Formula  Space group  Case  Method  Surface energy [J/m²]
CaMgBe4P4  P2221  (001) surface  ML-r²SCAN  0.77
K$_2$AsTe$_2$  P2$_1$2$_1$2$_1$, No. 19  (110) face  ML-r2SCAN+rVV10  0.27
Mn$_2$VAs  Fm-3m, No. 225  (111) face  ML-r²SCAN  1.24
NaInSbH  P3m1  (11-20) surface  ML-r²SCAN  0.41
Sn$_2$Ge$_2$Pt$_6$Se$_{15}$  Cm, No. 8  (110) face  ML-r2SCAN+rVV10  0.59
Sn$_2$NiCoLa$_2$  P3m1, No. 156  (01-14) face  ML-r²SCAN  0.96
Cr$_{13}$Ge$_2$  P-1, No. 2  (010) face  ML-r²SCAN  1.90
AlCu3PtRh  Cmmm  (100) surface  ML-r2SCAN+rVV10  2.19
ScCrO3  R3c  (11-23) surface  ML-r²SCAN  1.85
Sr9Zn3As4Pt7  P-1  (001) surface  ML-r²SCAN  0.65
ZrTmKSe$_4$  Pnma, No. 62  (102) face  ML-r2SCAN+rVV10  0.57
YBr$_3$  P-3c1, No. 165  (10-10) face  ML-r²SCAN  0.06